## Zr2Rh/BeTe (110) contact
ML-r2SCAN meta-GGA results
interfacial energy per unit area (γ_int): 0.13 J/m^2

## amorphous Si32Ge16Te52
ML-r2SCAN+rVV10 results
remark: a learned potential made the glass
E: 25.9 GPa